Approximate values from a learned model:

When the (001) surface of Ba2Ag2Cd2O5 in C2/m is calculated with ML-DFT (r2SCAN), the ionization energy is 4.34 eV. When a monoclinic K2Pb2Se3(001) slab in #15 is calculated with ML-r2SCAN+rVV10, the ionization energy is 4.05 eV.